Values estimated by a neural network for known or invented materials:

monoclinic TeS3O9 (P2_1/c)
functional: ML-r²SCAN
remark: without LO-TO splitting
maximum zone-center phonon frequency (no LO-TO splitting): 1341 cm⁻¹

orthorhombic Li2ZnGeTeS3 (Pmmn)
functional: ML-r²SCAN
remark: without LO-TO splitting
maximum zone-center phonon frequency (no LO-TO splitting): 418 cm⁻¹